Output of a DFT surrogate for possibly hypothetical materials (not simulated directly).

ML-r2SCAN+rVV10 with HSE06 band edges run on Fm3̄m Cu(100) deposited on R3̄m Ba₃V₂O₈(0001) (remark: this method failed a lab check) finished: electron barrier = 2.01 eV
ML-r2SCAN+rVV10 run on LaScTe2 [R3m] finished: shear modulus = 34.3 GPa
ML-r2SCAN+rVV10 with HSE06 band edges run on I4₁/amd Mo₂N(101) deposited on P3̄m1 BaMg₂P₂(101̄1) (remark: this method failed a lab check) finished: electron barrier = 0.16 eV
ML-r²SCAN run on Pt₅AgP₂ (platinum silver phosphide) [Immm], (116) face finished: surface energy = 1.02 J/m²
ML-r2SCAN with HSE06 band edges run on ScGeMoO₆ [P4₂nm], missing Ge atom (remark: further charges may be stable) finished: transition level above valence band (0/-1) = 1.18 eV
ML-r2SCAN+U+rVV10 run on CsInVBr6 [P312] finished: hole mass = 24.5 m_e
ML-r²SCAN run on Ag₃PSe₃ [R3c] finished: electronic permittivity by r2SCAN = 8.5
ML-r²SCAN run on (001) intermetallic Ca₈Al₃ surface [P1̄] finished: surface energy = 0.64 J/m²
ML-r²SCAN run on WB2 on BAs(110) finished: interface energy = 2.15 J/m²
ML-r2SCAN+rVV10 run on a-Ga₆Se₄₆Sn₂₉Te₁₉ (remark: a learned potential made the glass) finished: formation energy = -0.24 eV/atom
ML-r2SCAN and r2SCAN+rVV10 run on Ba₂YAlSe₅ (barium yttrium aluminum selenide) [Cmc2₁] finished: static dielectric constant = 11.8
ML-r2SCAN with hybrid band edges run on Pr₀.₇Zr₀.₃ON₀.₄₃/InAs (remark: a learned potential made the glass; this method failed a lab check; 4f levels left out) finished: electron barrier = 2.47 eV
an ML model of the study of adsorption in HSE06 (starting from r2SCAN's structures) run on Co₅B₃ (cobalt boride) [I4/mcm], (211) face finished: adsorption energy of Cl by HSE06 = -1.42 eV
ML-r2SCAN, quasi-harmonic to first order run on V4GaC2Sb [P-6m2] finished: mean linear thermal expansion at 300 K by r2SCAN = 8.8 10⁻⁶/K
ML-r²SCAN run on a-Ga₀.₃₈W₀.₃₂Al₀.₃O₁.₉₈ (remark: a learned potential made the glass) finished: static dielectric constant = 8.8
ML-r2SCAN with HSE06's shift run on amorphous S12Se88 (remark: a learned potential made the glass; this method failed a lab check) finished: estimated Tauc gap = 1.53 eV
ML-PBE0 run on Ba₄CaPbSn₈B₄O₂₈ [Cm] finished: formation energy = -2.17 eV per atom
ML-r2SCAN+rVV10 run on Fr₃Bi₇Se₁₂ (francium bismuth selenide) [Cm], neutral missing Se atom, Se-rich finished: formation energy = 1.83 eV
ML-r2SCAN+rVV10 run on FrK₂RbZn₄Br₁₂ [R3̄m] finished: mean electron effective mass = 0.37 electron masses
ML-r²SCAN run on Mg₂Ni₅GaB₂ (magnesium nickel gallium boride) [P4/mbm] finished: bulk modulus = 166 GPa
ML-r2SCAN+rVV10 run on P6₃mc GaN(101̄0)/Pa3̄ FeS₂(100) (remark: this method failed a lab check) finished: work of separation = 1.42 J/m²
ML-r²SCAN run on Fe4NiZr9 [P41] finished: shear modulus = 33.3 GPa
ML-r²SCAN run on GaAs(001)/Hf₅Ge₃ interface finished: interface energy = 0.31 J/m²
ML-HSE06 run on BaAg₃Te₃ (barium silver telluride) [P6₃/m] finished: estimated band gap = 0.00 eV